ML-DFT-r2SCAN gives Mo4ZrNa4O16 [I41/a, #88] a me* along c of 6.8 mₑ. ML-r2SCAN+U gives CoZnF4 [Cmmm, #65] a me* along c of 0.64 mₑ. ML-DFT-r2SCAN gives RbAl(CO3)(OH)2 [Cmcm, #63] a me* along c of 0.49 mₑ. ML-DFT-r2SCAN gives Tc3TiMg4O12 [P-1, #2] a me* along c of 1.84 mₑ. ML-r2SCAN+rVV10 gives MgSi2Se5 [C2/c, #15] a me* along c of 0.77 mₑ. ML-r2SCAN+rVV10 predicts that Mg3K2Br8 [C2/m, #12] has a me* along c of 0.35 mₑ. ML-r2SCAN+rVV10 gives AlHg2KS4 [I222, #23] a me* along c of 0.43 mₑ. ML-DFT-r2SCAN gives KFr2SbF6 [R3, #146] a me* along c of 1.52 mₑ. ML-r2SCAN+rVV10 gives CaI2 [P-3m1] a me* along c of 1.71 mₑ. ML-r2SCAN+U predicts that Zn5Cr2O18P4 [C2, #5] has a me* along c of 3.9 mₑ. ML-r2SCAN+rVV10 gives ZnLiK2Cl5 [Cmc21, #36] a me* along c of 0.55 mₑ. ML-DFT-r2SCAN gives HfK2TeO6 [R3, #146] a me* along c of 1.46 mₑ. ML-r2SCAN+rVV10 predicts that InBiTe [Pbam, #55] has a me* along c of 0.198 mₑ. ML-DFT-r2SCAN gives OsTeS [Fdd2, #43] a me* along c of 0.45 mₑ. ML-DFT-r2SCAN predicts that AlSrClO6 [P-31c, #163] has a me* along c of 1.04 mₑ. ML-r2SCAN+rVV10 predicts that Rb8As2Se [Immm, #71] has a me* along c of 0.211 mₑ. ML-DFT-r2SCAN gives enstatite (magnesium metasilicate) a me* along c of 0.46 mₑ. ML-DFT-r2SCAN gives BiMg2O6P [Pnma, #62] a me* along c of 1.35 mₑ. ML-r2SCAN+U gives BaTaV2O8 [P1] a me* along c of 2.9 mₑ. ML-r2SCAN+rVV10 predicts that Li2TeCl6 [P-31m, #162] has a me* along c of 1.39 mₑ. ML-DFT-r2SCAN gives Pb2In4TiMgSr2S13 [C2/c, #15] a me* along c of 3.9 mₑ. ML-r2SCAN+rVV10 gives Ga4Cu3AgSe8 [Cc, #9] a me* along c of 0.084 mₑ. ML-DFT-r2SCAN gives Mg3La2O6 [R-3c, #167] a me* along c of 1.38 mₑ. ML-r2SCAN+U gives KMnO4B [Pnma, #62] a me* along c of 2.72 mₑ. ML-DFT-r2SCAN predicts that LaNb(PO4)2(SeO4) [Cc] has a me* along c of 2.43 mₑ. ML-DFT-r2SCAN predicts that Rb3NaBe2H8 [P-3m1] has a me* along c of 0.68 mₑ. ML-r2SCAN+rVV10 gives silver tellurite [P21/c, #14] a me* along c of 1.00 mₑ. ML-r2SCAN+rVV10 gives C2H8AgFN2O4 [P-1] a me* along c of 2.06 mₑ. ML-DFT-r2SCAN gives Ba8H8Br7Cl [P31, #144] a me* along c of 1.06 mₑ. ML-DFT-r2SCAN gives KSc(CO3)(OH)2 [Cmcm] a me* along c of 4.0 mₑ. ML-r2SCAN+rVV10 gives Ba2KIO6 [R-3, #148] a me* along c of 0.60 mₑ. ML-r2SCAN+rVV10 predicts that MnRhBr [P3m1, #156] has a me* along c of 3.8 mₑ.